Machine-learning estimates, not calculations

Interstitial Lu diffusion in TiO2 (P4_2/mnm) (rutile, q = +3) was studied in ML-r²SCAN, where its migration barrier equals 1.64 eV. A complex of substitutional C and substitutional Ag (CSi–AgSi) in c-Si was studied in surrogate HSE (remark: shallow levels aren't counted), where its trap level E_t − E_v (+/0) equals 0.11 eV. Within ML-HSE, a complex of C at an interstitial site and a substitutional Cl impurity at the As site (C_{i}–Cl_{As}) in zinc blende GaAs is found to have an E_b (neutral defects, isolated defects minus complex) of 1.59 eV. A complex of a missing O atom and a substitutional Be impurity at the Hf site (VO–BeHf) in ZrHfO4 (Pc) (ordered alloy phase) was studied in ML-HSE, where its E_b (Be_{Hf}′′ + V_{O}× → (Be_{Hf}-V_{O})′′, isolated defects minus complex) equals 0.3 eV. A complex of a substitutional Lu impurity at the Hf site and a substitutional Al impurity at the Hf site (LuHf–AlHf) in HfO2 (Pca2_1) was studied in ML-predicted HSE, where its E_b (Al_{Hf}• + Lu_{Hf}• → (Al_{Hf}-Lu_{Hf})••, isolated defects minus complex) equals 1.24 eV. A complex of Li at an interstitial site and H at an interstitial site (Li_{i}–H_{i}) in α-quartz SiO2 (P3_221) was studied in ML-HSE, where its E_b (H_{i}• + Li_{i}• → (H_{i}-Li_{i})••, isolated defects minus complex) equals -1.15 eV. Cd on Al's site next to a vacancy of O in rhombohedral LaAlO3 (R-3c) was studied in estimated HSE, where its E_b (neutral defects, isolated defects minus complex) equals 4 eV. A complex of a substitutional Na impurity at the B site and a substitutional Na impurity at the B site (NaB–NaB) in BN (F-43m) was studied in ML-HSE (remark: shallow levels aren't counted), where its trap depth E_c − E_t (2+/+) equals 5.77 eV. A complex of a substitutional I impurity at the N site and a substitutional Br impurity at the N site (IN–BrN) in 2H-AlN was studied in ML-HSE, where its E_b (Br_{N}× + I_{N}× → (Br_{N}-I_{N})×, isolated defects minus complex) equals 0.35 eV. A complex of a native O interstitial and a substitutional Si impurity at the O site (O_{i}–Si_{O}) in monoclinic ZrO2 (P2_1/c) was studied in estimated HSE, where its E_b (Si_{O}× + O_{i}′′ → (Si_{O}-O_{i})′′, isolated defects minus complex) equals 1.46 eV. A complex of Cu at an interstitial site and a missing S atom (Cu_{i}–V_{S}) in molybdenite (MoS2) (P6_3/mmc) was studied in ML-HSE, where its E_b (V_{S}′ + Cu_{i}• → (V_{S}-Cu_{i})×, isolated defects minus complex) equals 1.44 eV. Within ML-estimated r²SCAN, Ge migration by the interstitial mechanism in ZnTe (F-43m) (zinc-blende, charge 0) is found to have a migration barrier of 0.56 eV. Migration of the Nb_{Mg}–V_{Mg} pair in MgO (Fm-3m) (rock-salt, q = +1) was studied in ML-r²SCAN, where its migration barrier equals 3.52 eV. A complex of a substitutional Sr impurity at the Al site and a substitutional Ge impurity at the Al site (SrAl–GeAl) in corundum (Al2O3) was studied in ML-HSE (remark: shallow levels aren't counted), where its trap level E_t − E_v (+/0) equals 0.83 eV. Within estimated HSE, In on Si's site next to a vacancy of N in beta-Si3N4 (P63/m) (remark: shallow levels aren't counted) is found to have a trap level E_t − E_v (2−/3−) of 5.76 eV. Within ML-estimated HSE, Si on Ga's site next to Y on Ga's site in beta-Ga2O3 (C2/m) is found to have an E_b (Si_{Ga}• + Y_{Ga}× → (Si_{Ga}-Y_{Ga})•, isolated defects minus complex) of 0.1 eV. Within ML-estimated HSE, a complex of a substitutional Re impurity at the Si site and a substitutional F impurity at the C site (ReSi–FC) in 4H-SiC is found to have an E_b (neutral defects, isolated defects minus complex) of 2.52 eV. Within ML-predicted HSE, Ge on La's site next to S on O's site in hexagonal La2O3 (P-3m1) (remark: shallow levels aren't counted) is found to have a trap depth E_c − E_t (−/3−) of 0.85 eV. Within ML-HSE, a complex of a substitutional Y impurity at the Ga site and a substitutional In impurity at the Ga site (YGa–InGa) in hexagonal GaN is found to have an E_b (In_{Ga}× + Y_{Ga}× → (In_{Ga}-Y_{Ga})×, isolated defects minus complex) of -0.05 eV. Within ML-estimated HSE, a complex of a substitutional Na impurity at the Si site and a substitutional Mn impurity at the Si site (NaSi–MnSi) in zircon (ZrSiO4) is found to have an E_b (Mn_{Si}× + Na_{Si}′ → (Mn_{Si}-Na_{Si})′, isolated defects minus complex) of 0.84 eV. Within surrogate HSE, a complex of a missing In atom and a substitutional Ga impurity at the O site (VIn–GaO) in bixbyite In2O3 is found to have an E_b (Fermi level in the middle of the gap, isolated defects minus complex) of 5.84 eV. Within estimated HSE, a complex of a substitutional N impurity at the P site and a substitutional I impurity at the P site (NP–IP) in zinc blende InP (F-43m) is found to have an E_b (I_{P}•• + N_{P}× → (I_{P}-N_{P})••, isolated defects minus complex) of 0.11 eV. Sn on C's site next to interstitial Cu in C (Fd-3m) was studied in ML-predicted HSE (remark: shallow levels aren't counted), where its trap level E_t − E_v (0/−) equals 4.07 eV. A complex of Na at an interstitial site and a substitutional F impurity at the O site (Na_{i}–F_{O}) in Si2N2O (Cmc2_1) was studied in surrogate HSE, where its E_b (Fermi level at the conduction band minimum, isolated defects minus complex) equals 0.01 eV.